Formula; Space group; Functional; Electron-polaron mass m_pol [m0]
Sn6Sr3O9N4; P3, no. 143; ML-r2SCAN; 0.42
MoZnO4; P2/c, no. 13; ML-r2SCAN; 2.44
AlSi3C3N; Pm, no. 6; ML-r2SCAN; 0.47
Co2Ga9AlN12; P321, no. 150; ML-r2SCAN; 1.40
KGdC2O6; Pmc2_1, no. 26; ML-r2SCAN; 14.0
Rb2Zn3S4; Fmmm; ML-r2SCAN; 0.396
BaSiN2; P2_1/c, no. 14; ML-r2SCAN; 1.65
LiC3O3N3H3Br; R3m, no. 160; ML-r²SCAN+rVV10 and r²SCAN; 10.0